Predictions of a model fitted to DFT.

## crystalline W₃MoTc₄–a-ZrO₂ interface
ML-r2SCAN results
remark: a learned potential made the glass; this method failed a lab check
eWF: 4.1 eV

## Co (0001)–LaB₆ (111) interface
ML-r²SCAN+rVV10 results
remark: this method failed a lab check
ideal work of separation: 2.6 J/m²

## a-Si–Ti–O (23.7 at.% Si, 9.7 at.% Ti and 66.7 at.% O)
ML-r²SCAN with HSE06's shift results
remark: a learned potential made the glass; this method failed a lab check
estimated optical gap E_opt from Tauc extrapolation: 4.8 eV

## Hf₂Cu₂Zn (space group P4/mbm)
ML-r2SCAN results
B_0: 136 GPa

## K3Na2Nb5O10 (space group R-3)
ML-r2SCAN results
ε_∞ (r2SCAN): 6.4

## amorphous Si67Y25Sc8 oxynitride with 21% N
an ML model of a learned potential results
density ρ: 3.3 g/cm^3

## C₄H₅LiO₆ (space group P2₁)
ML-r2SCAN results
B_0: 25 GPa

## ordered K₀.₅Na₀.₅ZnP (space group P-3m1)
ML-r2SCAN results
ε_∞ (r2SCAN): 7.3

## TiN(001) on IrO2(110) (rutile structure)
ML-r²SCAN+rVV10 results
remark: this method failed a lab check
ideal work of separation: 3.0 J/m²

## Ba₂Ca₄Al₃Cr₉Se₂₄(01-12) (space group R-3m)
an ML model of the study of adsorption in HSE06+D4 (starting from r²SCAN's structures) results
E_ads(C) from HSE06+D4: 4.2 eV

## amorphous Ge51Te29Se20
ML-r²SCAN+rVV10 results
remark: a learned potential made the glass
formation energy: 0.0 eV atom⁻¹

## YCa₆Cd (space group R-3m)
ML-r2SCAN results
E_f: 0.0 eV atom⁻¹

## monolayer GaSe on ZrN(100)
ML-r²SCAN+rVV10 with HSE06 band edges results
remark: this method failed a lab check
Φ_Bn: 0.5 eV

## bilayer Bi2TeS2
ML-r²SCAN+rVV10 results
remark: this method failed a lab check
W_sep: 0.28 J/m²

## CaCu₂In(102) (space group Pmma)
ML-r2SCAN results
surface formation energy: 0.9 J/m²

## BaTiWO₆ (space group P-31c)
ML-HSE06 results
estimated band gap: 4.4 eV